Machine-learning estimates for known or invented materials.

According to ML-r2SCAN with HSE06 band edges, a cobalt-on-zinc substitution (Co<sub>Zn</sub>) in cubic zinc selenide (F-43m) (in the growth that favours it most) (remark: further charges may be stable) has a formation energy ΔE<sub>f</sub> with the Fermi level at the center of the bandgap of 0.12 eV.

At the ML-r2SCAN with HSE06 band edges level, F on Se's site in RuMo2Se4 (P-1) (in the growth that favours it most) (remark: further charges may be stable) shows a formation energy ΔE<sub>f</sub> with the Fermi level at the center of the bandgap of 1.18 eV.